Machine-learning estimates (not simulated directly).

BaSi2As2 (space group C2/m) was studied in ML-DFT (r2SCAN), where its ρλ along the worst axis equals 464 ×10⁻¹⁶ Ω m².
SrIn3Zn2 (space group P2) was studied in ML-DFT (r2SCAN), where its ρλ along the worst axis equals 35.5 ×10⁻¹⁶ Ω m².
Within ML-DFT (r2SCAN), Ca2Rh2Te (space group Fdd2) is found to have a ρλ along the worst axis of 126 ×10⁻¹⁶ Ω m².
Within ML-DFT (r2SCAN), Ti2MnCuAl4 (space group R-3m) is found to have a ρλ along the worst axis of 30.5 ×10⁻¹⁶ Ω m².
Y2AuAl8 (space group P4/mmm) was studied in ML-DFT (r2SCAN), where its ρλ along the worst axis equals 37.2 ×10⁻¹⁶ Ω m².
Sc2TiRu3Ge3 (space group Amm2) was studied in ML-DFT (r2SCAN), where its ρλ along the worst axis equals 123 ×10⁻¹⁶ Ω m².
Within ML-DFT (r2SCAN), NiAgZn2 (space group I-4m2) is found to have a ρλ along the worst axis of 10.4 ×10⁻¹⁶ Ω m².
LaCeW2C4 (space group I-4m2) was studied in ML-DFT (r2SCAN), where its ρλ along the worst axis equals 33.7 ×10⁻¹⁶ Ω m².
Within ML-DFT (r2SCAN), SrLa5Y4Zr4ScCl5 (space group P-3m1) is found to have a ρλ along the worst axis of 92 ×10⁻¹⁶ Ω m².
Within ML-DFT (r2SCAN), Ba5Sr4Y15Ag19 (space group P2/m) is found to have a ρλ along the worst axis of 42.8 ×10⁻¹⁶ Ω m².
Ba4Mg9Fe2Rh6 (space group P1) was studied in ML-DFT (r2SCAN), where its ρλ along the worst axis equals 59 ×10⁻¹⁶ Ω m².
Ti3Co2Ni (space group P2/m) was studied in ML-DFT (r2SCAN), where its ρλ along the worst axis equals 17.4 ×10⁻¹⁶ Ω m².
Within ML-DFT (r2SCAN), Ni5SbGa6 (space group Cmmm) is found to have a ρλ along the worst axis of 15.7 ×10⁻¹⁶ Ω m².
Within ML-DFT (r2SCAN), Sr2CoAl3Ge4 (space group P-4m2) is found to have a ρλ along the worst axis of 167 ×10⁻¹⁶ Ω m².
ZrInZn (space group P-62m) was studied in ML-DFT (r2SCAN), where its ρλ along the worst axis equals 44.9 ×10⁻¹⁶ Ω m².
Ni2Pt2InSi (space group P4mm) was studied in ML-DFT (r2SCAN), where its ρλ along the worst axis equals 14.9 ×10⁻¹⁶ Ω m².